Estimates for ideal, clean interfaces

| crystal | method | remark | interfacial work of separation [J/m2] |
|---|---|---|---|
| TaN(10-11) [P-6m2] deposited on tetragonal AgGaS2(101) | ML-predicted r²SCAN+rVV10 | this method failed a lab check: work of separation | 2.76 |
| P4/nmm Ta2Se(001) on P4/nmm TaMoN(001) | ML-predicted r²SCAN+rVV10 | - | 0.93 |
| tetragonal MoSi2(001) deposited on cubic InAs(110) | ML-predicted r²SCAN+rVV10 | this method failed a lab check: work of separation | 1.34 |
| Cmcm Hf3AlN(001) on P-3m1 CaCd2As2(0001) | ML-predicted r²SCAN+rVV10 | this method failed a lab check: work of separation | 1.67 |
| I4/mcm Ta2Ni(211) on Cmcm YSi(010) | ML-predicted r²SCAN+rVV10 | - | 3.1 |
| Pmn21 WTe2(001) on P4/nmm TaMoN(001) | ML-predicted r²SCAN+rVV10 | - | 0.93 |
| hexagonal TaB2(0001) deposited on rhombohedral NaInS2(10-14) | ML-predicted r²SCAN+rVV10 | this method failed a lab check: work of separation | 2.27 |
| hexagonal Ru(0001) deposited on rhombohedral SrCN2(01-12) | ML-predicted r²SCAN+rVV10 | this method failed a lab check: work of separation | 1.01 |
| P21/c Pt5Se4(001) on Cmcm ScSi(010) | ML-predicted r²SCAN+rVV10 | - | 2.31 |
| cubic LaRu2(110) deposited on orthorhombic GeSe(001) | ML-predicted r²SCAN+rVV10 | this method failed a lab check: work of separation | 2.04 |
| tetragonal VNi3(001) deposited on tetragonal Zr3GeO8(001) | ML-predicted r²SCAN+rVV10 | this method failed a lab check: work of separation | 3.17 |
| Pnma Sr3SiO(100) on P-3m1 Nd2O3(01-11) | ML-predicted r²SCAN+rVV10 | - | 0.81 |